Predictions of a model fitted to DFT for possibly hypothetical materials.

Rh(111)–spinel-structured MgAl2O4(001) interface by ML-r²SCAN+rVV10 (remark: this method failed a lab check) → interfacial cleavage energy 0.99 J/m²
Y(0001)–orthorhombic perovskite-structured NaTaO3(010) interface by ML-r²SCAN+rVV10 (remark: this method failed a lab check) → interfacial cleavage energy 1.53 J/m²
V(110)–Ta-terminated ε-Fe2N-structured Ta2N(0001) interface by ML-r²SCAN+rVV10 (remark: this method failed a lab check) → interfacial cleavage energy 5.67 J/m²
Hf(0001) on MgWO4(010) (wolframite structure) by ML-r²SCAN+rVV10 (remark: this method failed a lab check) → interfacial cleavage energy 2.06 J/m²